ML-r²SCAN predicts that La-Al-Ge-Ti-O glass (cation ratio La:Al:Ge:Ti = 50:20:18:12) (remark: a learned potential made the glass) has an estimated gap with tail states of 3.87 eV.
ML-r²SCAN gives La-Al-Si-Ta-O glass (cation ratio La:Al:Si:Ta = 41:27:16:16) (remark: a learned potential made the glass) an estimated gap with tail states of 4.28 eV.